Estimates, from a fitted model

Tl3PO3 has a room-temperature ML-estimated thermal conductivity κ of 1.25 W/mK.

Similarly, the ML-estimated total thermal conductivity of KY(MoO4)2 is 2.62 W/mK.

Just to confirm, the room-temperature ML-estimated thermal conductivity λ of Na9TlSe5 is 1.49 W/(m K).

What's the ML-estimated thermal conductivity of Cd0.97Be0.03S? It's 7.1 W/(m K).

cubic AuCoSn (#216) -> ML-estimated room-temperature thermal conductivity: 65 W/(m K)

A: Nb4GeTe4 has an ML-estimated thermal conductivity of 0.8 W/(m K).

In contrast, Tl6Ag7As3S12 has an ML-estimated thermal conductivity κ of 1.25 W/(m K).

What's the ML-estimated thermal conductivity λ of Rh3Se4? It's 5.8 W/(m K).

We study Li2In2Ga2O7, whose ML-estimated room-temperature thermal conductivity is 0.74 W/(m K).

fwiw the ML-estimated thermal conductivity of GeBi8O14 is 1.1 W/m·K